Estimated by a model fitted to DFT

wurtzite AlN, extra, interstitial Cl atom beside a Sc_Al substitution
functional: surrogate HSE06
binding energy with the Fermi level at the conduction band's bottom: 0.69 eV

diamond cubic Si [Fd-3m], Cr atom at an interstitial site beside an As atom occupying a Si site
functional: ML-estimated HSE06
neutral complex dissociation energy: 0.16 eV

θ-Al2O3 [C2/m], complex of lanthanum at an aluminum site and substitutional sulfur on the oxygen sublattice
functional: ML-HSE06
remark: shallow levels aren't counted
+3/+2 level relative to the VBM: 0.47 eV

monoclinic HfO2, complex of Ti substituting for Hf and a Hf atom at an interstitial site
functional: estimated HSE06
remark: shallow levels aren't counted
transition level for +1/0 relative to the VBM: 4.56 eV

monoclinic ZrO2, Ba_Zr-C_O complex
functional: ML-estimated HSE06
remark: shallow levels aren't counted
thermodynamic charge transition level (+6/+4) from the valence band: 0.6 eV

rock-salt MgO, nearest-neighbour pair of one B atom in place of a host Mg atom and a single Lu atom replacing Mg
functional: ML-HSE06
binding energy (positive if they attract) (B_Mg(-2) + Lu_Mg(0) → B_Mg–Lu_Mg(-2)): 1.79 eV

Hf0.5Zr0.5O2 in hafnia's polar orthorhombic form, with Hf and Zr in alternate (001) planes, H at an interstitial site and the Fe-on-Zr substitution on neighbouring sites
functional: ML-predicted HSE06
association energy for Fe_Zr(-3) + H_i(-1) → Fe_Zr–H_i(-4): -0.02 eV

α-quartz SiO2, Li on Si's site next to interstitial H
functional: surrogate HSE06
binding energy (positive if they attract) (between neutral defects): 6.5 eV

4H-SiC [P63mc], first-neighbour pair formed by the Be_C substitutional defect and the Ti_C substitutional defect
functional: surrogate HSE06
neutral-state association energy: 1.66 eV

beta-Ga2O3, As_O-Si_Ga pair
functional: surrogate HSE06
remark: shallow levels aren't counted
distance of the +4/+2 level below the conduction band: 2.86 eV

zinc-blende ZnTe, complex formed by an oxygen atom occupying a tellurium lattice site and interstitial vanadium
functional: ML-estimated HSE06 hybrid DFT
pair binding energy for neutral pair from neutral constituents (energy cost of separating the pair): 0.48 eV

rutile SnO2, Ag on Sn's site next to interstitial Li
functional: surrogate HSE06
binding energy with pair and constituents neutral: 2.78 eV